Neural-network predictions for materials that may not exist (not simulated directly).

| Compound | Symmetry | System | Functional | Remark | Result |
|---|---|---|---|---|---|
| Ru<sub>2</sub>DySiC | Cmcm | - | ML-DFT-r2SCAN | - | compression modulus 199 GPa |
| Ru (ruthenium) | P6<sub>3</sub>/mmc | Ti as a dilute alloying solute | ML-DFT-r2SCAN | - | dissolution energy from the elemental solute -1.1 eV |
| amorphous Al₁₈.₅Si₈.₇Zr₆.₃Mg₅.₉O₅₄.₅N₆.₁ | - | - | ML-DFT-r2SCAN | a learned potential made the glass | static relative permittivity ε<sub>r</sub> 10 |
| MgMnCaP<sub>2</sub> | P2/m | - | ML-DFT-r2SCAN | - | formation enthalpy -1.0 eV atom⁻¹ |
| Ag(Ba) alloy at 800 K | - | - | ML-DFT-r2SCAN | - | ΔG<sub>seg</sub> at grain boundaries -1.3 eV |
| silicon tungsten oxide glass (Si<sub>0.69</sub>W<sub>0.31</sub>O<sub>2.31</sub>) | - | - | ML-DFT-r2SCAN | a learned potential made the glass | static relative permittivity ε<sub>r</sub> 5.4 |
| Na<sub>2</sub>H<sub>6</sub>TeO<sub>10</sub>S | P2<sub>1</sub>/c | - | ML-DFT-HSE06 | - | estimated band-gap energy 5.5 eV |
| CaCu<sub>3</sub>Ti<sub>4</sub>O<sub>12</sub> (calcium copper titanate) | Im-3 | Cu–Ti antisite pair, charge: 0 | ML-r2SCAN+U | - | energy required to interchange two atoms on nearby lattice sites 1.3 eV |
| Zr<sub>2</sub>Sc<sub>4</sub>YCsN<sub>8</sub> | P2<sub>1</sub>/m | - | ML-DFT-r2SCAN | - | ε<sub>s</sub> 53 |
| Sb(0001)/NiSi(001) interface | - | - | ML-r2SCAN+rVV10 | this method failed a lab check | work of separation 1.2 J m⁻² |
| Cu<sub>3</sub>Ti<sub>3</sub>La<sub>2</sub>O<sub>12</sub> | Cmm2 | (110) face, from the bulk band edges | ML-DFT-r2SCAN | - | valence band maximum below the vacuum level 5.4 eV |
| ZrSe<sub>2</sub> monolayer on an Ag(111) electrode | - | - | ML-r2SCAN+rVV10 | - | work per unit area to rigidly separate the interface 0.8 J m⁻² |
| LiCu<sub>3</sub>Si<sub>2</sub>Ni<sub>3</sub>Ge<sub>2</sub> | R3m | - | ML-DFT-r2SCAN | - | electrical resistivity at 300 K 11 μΩ cm |
| La<sub>2</sub>Hf<sub>2</sub>O<sub>7</sub>(110)/In<sub>2</sub>Si<sub>2</sub>O<sub>7</sub>(110) stack | - | - | ML-r2SCAN+rVV10 with HSE06 band edges | - | valence band discontinuity ΔE<sub>v</sub> (positive if higher in La<sub>2</sub>Hf<sub>2</sub>O<sub>7</sub>) 0.9 eV |
| LaErO<sub>3</sub> | P-1 | - | ML-PBE0 | - | ε<sub>s</sub> 22 |
| ZrMn<sub>2</sub>S<sub>4</sub> | P4<sub>1</sub>22 | (110) face, from the bulk band edges | ML-DFT-HSE06 | - | valence band maximum below the vacuum level 6.0 eV |
| Rb<sub>4</sub>As<sub>2</sub>O<sub>5</sub> | Cm | - | ML-DFT-r2SCAN | - | formation enthalpy -1.7 eV atom⁻¹ |
| Ir<sub>5</sub>GaTa<sub>4</sub> | P4/mmm | - | ML-DFT-r2SCAN | - | ħω_p 6.8 eV |
| B-terminated aluminium diboride-structured VB<sub>2</sub>(0001)–TiAl(101) interface | - | - | ML-r2SCAN+rVV10 | this method failed a lab check | work of separation 4.8 J m⁻² |
| Mo<sub>4</sub>V<sub>5</sub>Ge | P4/mmm | neutral Vac<sub>V</sub> center, V-rich | ML-DFT-r2SCAN | - | defect formation enthalpy ΔH<sub>f</sub> 2.6 eV |
| Mg4Zn3Te6Se | P-1 | (10-2) surface | an ML model of the study of adsorption in HSE06+D4 (starting from r2SCAN+rVV10's structures) | - | CO adsorption energy (HSE06+D4) -0.6 eV |
| MnHg<sub>3</sub>S<sub>4</sub> | R3m | - | ML-DFT-HSE06 | - | formation enthalpy -0.4 eV atom⁻¹ |
| Ca6Ge2Te3Se | P4/m | - | ML-r2SCAN, from the Fermi surface | - | average Drude plasma frequency 1.7 eV |
| ZrSe<sub>3</sub> monolayer on a Nb<sub>2</sub>CS<sub>2</sub> electrode | - | - | ML-r2SCAN+rVV10 with HSE06 band edges | this method failed a lab check | φ<sub>Bn</sub> 0.9 eV |
| Ba2NiO3 | Immm | - | ML-DFT-r2SCAN | without LO-TO splitting | highest phonon wavenumber at q = 0 (without LO–TO splitting) 501 cm^-1 |
| Al<sub>4</sub>MgSb<sub>4</sub>S | R3m | - | ML-DFT-r2SCAN | - | optical dielectric constant calculated with r2SCAN 8 |
| CuNb3S8 | P21/c | neutral S vacancy, S-rich | ML-DFT-r2SCAN | - | defect formation enthalpy ΔH<sub>f</sub> 1.2 eV |
| TaRbOBr<sub>4</sub> | C2 | - | ML-r2SCAN+rVV10 | - | rigidity modulus 12 GPa |
| Ir8Co | I4/mmm | (103) surface | ML-DFT-r2SCAN | - | E<sub>surf</sub> 2.8 J m⁻² |
| Mg-Al-Si glass (36 at.% Al and 20 at.% Si, balance Mg) | - | - | ML-r2SCAN+rVV10 | a learned potential made the glass | ΔE<sub>f</sub> -0.1 eV atom⁻¹ |
| amorphous Si61Ge8Se31 | - | - | ML-r2SCAN+D3 | a learned potential made the glass | formation energy E<sub>f</sub> -0.2 eV atom⁻¹ |
| Al(111) on MoSi2(110) (molybdenum disilicide structure) | - | - | ML-r2SCAN+rVV10 | this method failed a lab check | work of separation 2.7 J m⁻² |